Within ML-r²SCAN, Y2PtGa3 [Fmmm, no. 69] is found to have a cohesive energy (E_coh) of 4.68 eV atom⁻¹.
Ga2GeO4(OH)2 [C2/c] was studied in ML-r²SCAN, where its cohesive energy (E_coh) equals 4.59 eV atom⁻¹.
V2CrCu2Sn [I422, no. 97] was studied in ML-r²SCAN, where its cohesive energy (E_coh) equals 3.97 eV atom⁻¹.
Ge11H17ClPd [P-1, no. 2] was studied in ML-r2SCAN+rVV10, where its cohesive energy (E_coh) equals 3.06 eV atom⁻¹.
MgZr5Co4 [P4/mmm, no. 123] was studied in ML-r²SCAN, where its cohesive energy (E_coh) equals 5.15 eV atom⁻¹.
Within ML-r²SCAN, Mg9Zn14Ag4SnAu28 [Pmm2, no. 25] is found to have a cohesive energy (E_coh) of 2.92 eV atom⁻¹.
Within ML-r²SCAN, Li2ZrGeS4 [P2/m] is found to have a cohesive energy (E_coh) of 4.38 eV atom⁻¹.
Nb3AlZn3BiPd [R-3m, no. 166] was studied in ML-r²SCAN, where its cohesive energy (E_coh) equals 3.94 eV atom⁻¹.
Within ML-r2SCAN+rVV10, Bi3Zn2SbS8 [Cm, no. 8] is found to have a cohesive energy (E_coh) of 3.23 eV atom⁻¹.
Within ML-r²SCAN, Ti6Al6P6Pd3PtRh2 [Amm2] is found to have a cohesive energy (E_coh) of 5.12 eV atom⁻¹.
La4Y4InSb4Se [P-31c, no. 163] was studied in ML-r2SCAN+rVV10, where its cohesive energy (E_coh) equals 5.01 eV atom⁻¹.
H6ZnB4O10 [P1] was studied in ML-r²SCAN, where its cohesive energy (E_coh) equals 5.08 eV atom⁻¹.